ML estimates for possibly hypothetical materials

When Ca5Pd2Te2 (space group Cmce) is calculated with ML-r2SCAN+rVV10, the interband ε2 (2 eV) is 6.8. When MnNbS4 (space group P2/m) is calculated with ML-r2SCAN+rVV10, the interband ε2 (2 eV) is 10.2. We ran ML-r2SCAN+rVV10 on BaCaRhAl (space group R3m, #160) and found that its interband ε2 (2 eV) is 10.4. We ran ML-DFT (r2SCAN) on Nb2Ir5Pt (space group Cmcm, #63) and found that its interband ε2 (2 eV) is 36.0. When NaTc3Sb2 (space group C2/m) is calculated with ML-r2SCAN+rVV10, the interband ε2 (2 eV) is 16.8. We ran ML-DFT (r2SCAN) on UGe4Ag (space group F-43m, #216) and found that its interband ε2 (2 eV) is 26.8. When SrMgSi2Ni2 (space group Pnma) is calculated with ML-DFT (r2SCAN), the interband ε2 (2 eV) is 11.4. We ran ML-DFT (r2SCAN) on Ti3Zn2SnMoPd6 (space group P-62m, #189) and found that its interband ε2 (2 eV) is 23.4.